Estimates from a network trained on simulations for real and hypothetical materials (not simulated directly):

Calculations on NaCrZrS4 [Cm] with ML-DFT-r2SCAN yield an E(next same-spin CB) − E(lowest CB) of 0.07 eV. With ML-r2SCAN+rVV10, we obtain for monoclinic AuSnAs2 [P2/m, no. 10] a Debye temp. of 223 K. With ML-r2SCAN+rVV10, we obtain for tetragonal TiPb12I10O9(100) surface [I4122, no. 98] a height of occupied surface states above the valence-band maximum (VBM) of 0.177 eV. With ML-DFT-r2SCAN, we obtain for monoclinic CsTaP2S7 [C2, no. 5] (T/K = 300) a frequency at which the normalised accumulated lattice thermal conductivity reaches 50% of 35.9 cm⁻¹. With ML-r2SCAN+rVV10, we obtain for I-42m Ag2ZnSnS4(103) on C2/m Ni3Sn4(100) a shortest nearest-neighbor distance across the interface of 2.17 Å. With ML-DFT-r2SCAN, we obtain for LaGaCuRh3 [I4/m] an elastic tensor component C44 of 42.2 GPa. With ML-r2SCAN+rVV10, we obtain for fcc Pt(111)/monoclinic NbAs2(001) a contact potential of 1.93 eV. Calculations on tetragonal Ag6RhIn [P4/mmm, no. 123] with ML-DFT-r2SCAN yield a crystal density of 10.5 g/cm³. Calculations on orthorhombic BeGaON [Pmc21, no. 26] with ML-DFT-r2SCAN yield a sum of IR intensities of 3468 km/mol. With ML-DFT-r2SCAN, we obtain for Pr2Zr3Fe5Si7 [I4/mmm] an elastic tensor component C13 of 61 GPa. With ML-r2SCAN+rVV10 and r2SCAN, we obtain for orthorhombic Mn3CdGe2S6 [Pmc21, no. 26] a largest longitudinal piezoelectric voltage constant of 63 mV m/N. With ML-r2SCAN+rVV10 with HSE06 band edges, we obtain for orthorhombic Ba2ZnBi2(010) with a cubic AuZn(110) overlayer (remark: this method failed a lab check) a barrier height ΦBp of -0.12 eV.